compound & functional & remark & per-atom formation energy [eV/atom] \\
\hline
amorphous Sb23Te9S68 & ML-r²SCAN+D3 & a learned potential made the glass & -0.07 \\
a-Se$_{50}$Te$_{31}$As$_{19}$ & ML-r²SCAN+D3 & a learned potential made the glass & 0.05 \\
a-SiO$_{2}$-SrO-Al$_{2}$O$_{3}$-Y$_{2}$O$_{3}$ (33.7 mol% SrO, 12.2 mol% Al$_{2}$O$_{3}$ and 4.1 mol% Y$_{2}$O$_{3}$, balance SiO$_{2}$) & ML-DFT-r2SCAN & a learned potential made the glass & -3.18 \\
a-S$_{50}$Ga$_{25}$Te$_{14}$Si$_{11}$ & ML-r²SCAN+D3 & a learned potential made the glass & -0.54 \\
amorphous As86Y14 oxide & ML-DFT-r2SCAN & a learned potential made the glass & -2.05 \\
amorphous As51Ga10Al6S33 & ML-r²SCAN+D3 & a learned potential made the glass & -0.26 \\
a-S$_{41}$Te$_{33}$Sb$_{17}$Ge$_{9}$ & ML-r²SCAN+D3 & a learned potential made the glass & -0.10 \\
a-Si$_{0.45}$Sc$_{0.37}$Y$_{0.13}$Ti$_{0.05}$O$_{1.25}$N$_{0.33}$ & ML-DFT-r2SCAN & a learned potential made the glass & -2.90 \\
amorphous Al50La44Cu6 oxide & ML-DFT-r2SCAN & a learned potential made the glass & -3.30 \\
a-SiO$_{2}$-La$_{2}$O$_{3}$-Al$_{2}$O$_{3}$-Y$_{2}$O$_{3}$ (25.9 mol% La$_{2}$O$_{3}$, 7.7 mol% Al$_{2}$O$_{3}$ and 6.3 mol% Y$_{2}$O$_{3}$, balance SiO$_{2}$) & ML-DFT-r2SCAN & a learned potential made the glass & -3.37 \\
a-Se$_{39}$As$_{27}$Ge$_{22}$Te$_{12}$ & ML-r²SCAN+D3 & a learned potential made the glass & -0.04 \\
a-Si$_{0.48}$Sr$_{0.42}$Y$_{0.1}$O$_{0.95}$N$_{0.39}$ & ML-DFT-r2SCAN & a learned potential made the glass & -2.63 \\